Estimates, from a fitted model

# ML-estimated coefficient of thermal conductivity [W/(m K)]; ML-estimated elastic modulus [GPa]
Ag2O6TeZr (R3) is 1.95 144
Ca2S (Pn-3m) is 31.2 44.5
RbBeF2.25Cl0.75 is 1.52 31.2
AlGaTe3 is 1.44 41.3
BiOS2Sm (P4/nmm) is 1.89 85
CuGa5Sn2 is 39.3 77
BaCoF5 is 1.59 59
As2BeSi is 63 142
Sm2Lu4O9 is 4.21 189
InS3Sn is 1.12 44.9
BAgO2 is 2.89 48.3
HCS2I2O4 is 1.56 16.4
Ir0.96Cd0.04O2 is 74 250
Li2Si1.85Ge0.15O5 (Ccc2) is 4.01 129
ErHoO14Si4YYb is 3.78 184
BiCl2CuSe is 0.82 44.6